Throughout this document, values are a machine-learned model's estimates of what the named functional would produce, not calculations or measurements. Some random noise has been added.

The table lists the estimated HSE06 sequential binding energy (energy with which the preformed neutral cluster holds one further neutral interstitial) for a single Ag interstitial added to a complex of one vacancy and three Be on adjoining lattice sites in germanium as 3.3 eV.
With the estimated HSE06 functional, the stepwise interstitial binding energy for the complex formed when an extra Cl atom between lattice sites joins a vacant site bordered by four Mg in substitutional positions in silicon (remark: all defects neutral) works out to 6.0 eV.
System: an interface between Ta3Au and Si(110) containing Mg on a host lattice site (remark: an idealized interface); functional: estimated r2SCAN; segregation energy (negative when the best interface site is more stable than a site inside the semiconductor): -3.3 eV.
With exchange and correlation described by estimated HSE06, the pairing energy (isolated neutral defects minus neutral pair, positive if bound) for a complex of a single Ge vacancy and the Be_Ge substitutional defect at nearest-neighbour separation in SiGe (F-43m) is 0.1 eV.
The estimated HSE06 pair binding energy (energy of the isolated neutral defects minus that of the neutral pair) for a pair of adjacent defects in zinc-blende ZnS comprising Te occupying one S site and Cl on the S sublattice is 0.58 eV.
Based on estimated r2SCAN, the best-site segregation energy (interface minus semiconductor interior) for interstitial Al at the CoSi2/SiGe(110) interface (remark: an idealized interface) is estimated at -2.20 eV.
For the RhSi/Ge(110) interface with one Ga atom in place of a host Ge atom (remark: an idealized interface), the interface segregation energy expected from estimated r2SCAN is -0.7 eV.
The estimated r2SCAN+rVV10 value of the relaxed separation energy per unit area for Si-ended A15-type V3Si(111) coated with Ag(001), with 10.6 atoms/nm² of O at the boundary (remark: this method has passed no lab check, and failed one on pairs that react) is about 1.0 J/m².
With estimated HSE06, the neutral binding energy (referenced to the two isolated neutral defects, positive if pairing is favoured) for the Ta_i defect directly beside vanadium on the Ge sublattice in SiGe (F-43m) is 1.68 eV.
If you need the relaxed separation energy per unit area for Ni(001) bonded to Ta-ended TaN(0001) (ε-TaN structure) with 5.4e14 C atoms per square centimetre in between (remark: this method has passed no lab check, and failed one on pairs that react), estimated r2SCAN+rVV10 gives about 5.2 J/m2.
Applied to a complex of one vacancy and four As on adjoining lattice sites in germanium after capturing the F interstitial, estimated HSE06 gives the interstitial trapping energy (energy before capture minus energy after, neutral charge states throughout) as 0.79 eV.
What does estimated r2SCAN give for the interface segregation energy of the Ni_i defect located at the Ge(111)/La boundary (remark: an idealized interface)? -2.92 eV.
In the estimated HSE06 description of the Se_Si substitutional defect immediately neighbouring a single Ag interstitial in silicon, the neutral complex binding energy is 0.2 eV.
We consider Mo(110) deposited over a sheet density of 5.9e14 C atoms per cm² on LaOCl(001) (matlockite structure) (remark: not checked against measurements), for which the estimated r2SCAN impurity-modified work of separation is 0.13 J/m².
Our estimated HSE06 estimate of the pair binding strength (energy by which the neutral pair lies below its separate neutral constituents) for zircon, ZrSiO4 with one Co atom in an interstitial position sitting right next to substitutional Ru on the Si site is about 5.17 eV.
The short answer is that the estimated HSE06 neutral binding energy (referenced to the two isolated neutral defects, positive if pairing is favoured) for one Au atom in an interstitial position as a nearest neighbour of one Pt atom in an interstitial position in SnO (P4/nmm) is 0.8 eV.
